Estimated by a model fitted to DFT

Compound, Symmetry, Case, Theory, Remark, Result
wurtzite BeO, -, complex of a Mo_Be substitution and Si at a Be site, surrogate HSE06, -, binding energy (attraction positive) for Mo_Be(0) + Si_Be(0) → Mo_Be–Si_Be(0) 1.29 eV
germanium, -, complex of Ga substituting for Ge and a Cr atom at an interstitial site, ML-predicted HSE06, -, binding energy (positive if they attract) (between neutral defects) 1.23 eV
quartz (SiO2), P3221, nearest-neighbor pair of Fe on the Si site and F replacing an O atom, surrogate HSE06, -, "complex binding energy, F_O(-1) + Fe_Si(-1) → F_O–Fe_Si(-2) -0.28 eV"
InGaZnO4, P2/m, "Ca_i [+2], ordered crystalline", surrogate HSE06, -, kinetic barrier to long-range diffusion 1.1 eV
o-HfO2, Pca21, substitutional Ni on the Hf sublattice next to Si replacing a Hf atom, ML-HSE06, -, binding energy associated with Ni_Hf(0) + Si_Hf(0) → Ni_Hf–Si_Hf(0) 0.82 eV
monoclinic ZrO2, -, F substituting for O next to a Cl_i interstitial, ML-predicted HSE06, -, binding energy (positive if they attract) (between neutral defects) 2.06 eV
4H-SiC, -, nearest-neighbor pair of chlorine replacing a silicon atom and a Cl_C substitution, ML-estimated HSE06, -, binding energy of the complex formed via Cl_C(+2) + Cl_Si(+1) → Cl_C–Cl_Si(+3) 1.76 eV
rutile TiO2, -, silicon substituting for titanium paired with the oxygen vacancy, ML-HSE06, -, complex binding energy for total charge +2 0.26 eV
bulk hexagonal BN, -, complex of the Sr-on-B substitution and substitutional Sc on the B site at nearest-neighbour separation, estimated HSE06, -, binding energy (positive if they attract) (Sc_B(0) + Sr_B(0) → Sc_B–Sr_B(0)) 1.21 eV
Ga2O3, C2/m, "migration of interstitial Co, β-phase, charge 0", ML-r2SCAN, -, hopping barrier for long-range diffusion 0.06 eV
rutile GeO2, -, complex of I substituting for O and a single S atom replacing O at nearest-neighbour separation, estimated HSE06, shallow levels aren't counted, ε(+3/+1) above the valence band maximum 0.76 eV
silicon, -, +1 state of Br_Si bound to a nearest-neighbour Si vacancy, ML-predicted HSE06, -, energy barrier for diffusion (excluding formation) 2.19 eV
α-Al2O3, -, carbon on the aluminum site beside arsenic substituting for oxygen, surrogate HSE06, -, binding energy of the pair in charge state +6 1.3 eV
Sc2O3, Ia-3, "chlorine hopping via vacancies, bixbyite, on O's site, paired with a vacancy of O, charge +3", surrogate r2SCAN, -, activation energy for migration 1.8 eV
rutile SnO2, P42/mnm, K on Sn's site next to Si on Sn's site, ML-HSE06, shallow levels aren't counted, +1/0 charge-state transition energy above the VBM 0.59 eV
wurtzite GaN, P63mc, complex of niobium in place of one gallium atom and a S_N substitution, ML-predicted HSE06, shallow levels aren't counted, "+3/+2 level, VBM-referenced 1.35 eV"
A-type La2O3, -, hafnium on the lanthanum site next to sulfur on the oxygen site, estimated HSE06, shallow levels aren't counted, ε(+1/-1) − E_V 4.8 eV
TiSi2, Fddd, "F interstitial, C54", estimated r2SCAN, -, migration enthalpy 0.9 eV
C, Fd-3m, nearest-neighbour configuration of Ge on the C sublattice and a single Pd atom replacing C, surrogate HSE06, -, binding energy for E_F pinned at the conduction band's bottom -0.15 eV
bixbyite In2O3, Ia-3, complex of one Zr atom in place of a host In atom and P substituting for O at nearest-neighbour separation, ML-estimated HSE06, shallow levels aren't counted, (+4/+2) level measured from the valence band maximum 1.3 eV
WSe2, P63/mmc, "tin migration by the interstitial mechanism, bulk 2H, charge +2", ML-r2SCAN, -, energy barrier for diffusion (excluding formation) 1.56 eV
AlN, -, "C_N–V_N pair [-2], wurtzite", ML-predicted r2SCAN, -, migration energy 4.72 eV
"SiGe, ordered as zinc blende (the real alloy is random)", -, carbon interstitial paired with interstitial hydrogen, estimated HSE06, -, binding energy with pair and constituents neutral 1.99 eV
cubic CeO2, -, B_Ce-V_O pair, ML-HSE06, shallow levels aren't counted, E(-1/-2) − E_VBM 3.44 eV
HfZrO4, Pc, "nearest-neighbour configuration of the Al_Zr substitutional defect and Na on the Zr sublattice, an ordered alloy", estimated HSE06, -, reaction energy gain for Al_Zr(-1) + Na_Zr(-1) → Al_Zr–Na_Zr(-2) 0.92 eV
zinc-blende GaSb, -, F on Sb's site next to Ga on Sb's site, estimated HSE06, -, binding energy with pair and constituents neutral 1.22 eV
MgO, -, "interstitial Ti, q = +3, rock-salt", surrogate HSE06, -, energy barrier for diffusion (excluding formation) 1.62 eV
wurtzite ZnO, -, Li_Zn-C_i complex, ML-HSE06, -, fixed-charge binding energy (q = 0) 1.22 eV
zinc-blende ZnTe, -, interstitial C next to interstitial H, ML-estimated HSE06, shallow levels aren't counted, +1/-1 ionization level above the VBM 0.97 eV
zinc-blende InP, -, As-on-In substitution as a nearest neighbour of As substituting for In, estimated HSE06, shallow levels aren't counted, location of ε(+1/0) above the valence band edge 0.91 eV
rhombohedral LaAlO3, -, Co at an interstitial site as a nearest neighbour of a single In atom replacing La, ML-HSE06, shallow levels aren't counted, thermodynamic 0/-1 level above the valence band 4.93 eV
CaF2, Fm-3m, one Si atom in place of a host F atom paired with one B atom in place of a host Ca atom at nearest-neighbour distance, ML-HSE06, shallow levels aren't counted, location of ε(+1/0) above the valence band edge 4.64 eV